| Formula | Symmetry | Case | Theory | Remark | Result |
|---|---|---|---|---|---|
| C2 Mg1 O6 P1 | Cm | - | ML-r²SCAN+U and HSE06 | - | static k value 4.87 |
| amorphous Zr93Pd7 oxide | - | - | ML-DFT-r2SCAN | a learned potential made the glass | ε_s 23.9 |
| Mg1 Pd1 S1 | F-43m | (1 1 0) face | ML-DFT-r2SCAN | - | NH3 adsorption energy (r2SCAN) -1.04 eV |
| Cs3H2I | P-3m1 | Cs migration by the vacancy mechanism, charge: 1, path: the easiest | ML-HSE06 on a learned potential's paths | - | migration energy 0.32 eV |